## Mg<sub>2</sub>O(SO<sub>4</sub>) [C2/m]
ML-r2SCAN results
shear modulus G: 31.7 GPa

## Fe3Si on amorphous SiO2
ML-r2SCAN results
remark: a learned potential made the glass
work of separation W<sub>sep</sub> without relaxation: 0.85 J/m2

## 57Ta<sub>2</sub>O<sub>5</sub>–18.4Ga<sub>2</sub>O<sub>3</sub>–24.6SiO<sub>2</sub> glass (mol%)
ML-r2SCAN with HSE06's shift results
remark: a learned potential made the glass; this method failed a lab check
estimated band gap energy by the Tauc method: 4.85 eV

## V(110) on top of rutile-type SnO<sub>2</sub>(110)
ML-r2SCAN+rVV10 results
remark: this method failed a lab check
work of separation: 3.94 J/m2

## BaCH<sub>3</sub>PO<sub>3</sub>·H<sub>2</sub>O [P2<sub>1</sub>]
ML-HSE06 results
estimated energy band gap: 6.89 eV

## junction between PbSnO<sub>3</sub> and SrSn<sub>0.75</sub>Hf<sub>0.25</sub>O<sub>3</sub>, strained to Sr<sub>0.5</sub>Pb<sub>0.5</sub>HfO<sub>3</sub> (001)
an ML model of a dielectric-dependent hybrid + SOC results
remark: this method failed a lab check
conduction band discontinuity ΔE<sub>c</sub> (positive if higher in the second layer): 1.04 eV

## junction between β-Ga<sub>1.75</sub>In<sub>0.25</sub>O<sub>3</sub> and β-Ga<sub>0.5</sub>Al<sub>1.5</sub>O<sub>3</sub>, strained to β-Al<sub>0.5</sub>In<sub>0.5</sub>GaO<sub>3</sub> (−201)
an ML model of a dielectric-dependent hybrid + SOC results
remark: this method failed a lab check
conduction band discontinuity ΔE<sub>c</sub> (positive if higher in the second layer): 1.12 eV

## SrLiP [P6<sub>3</sub>/mmc], antisite Sr on the Li sublattice
ML-DD-RSH-CAM results
remark: further charges may be stable
(+1/0) level relative to the valence band maximum: 1.94 eV